Does anyone have the ML-estimated smallest direct gap of K2Be3O4 handy?
It's 6.09 eV. Does anyone have the ML-estimated smallest direct gap of SO handy?
It's 3.19 eV. Does anyone have the ML-estimated smallest direct gap of Sb$_{2}$Te$_{5}$Pb handy?
It's 0.35 eV.